Estimates for ideal, clean interfaces

film of AuSn(0001) on Rb2PtC2(10-10); ML-estimated r2SCAN+rVV10 (remark: this method failed a lab check: work of separation); work of separation (WoS) 0.67 J/m2
film of Hf(0001) on MnAl(001); ML-estimated r2SCAN+rVV10; work of separation (WoS) 4.15 J/m2
film of LiBr(100) on rhombohedral Al2O3(11-23); ML-estimated r2SCAN+rVV10; work of separation (WoS) 0.97 J/m2
film of Si(100) on TiS3(001); ML-estimated r2SCAN+rVV10; work of separation (WoS) 1.36 J/m2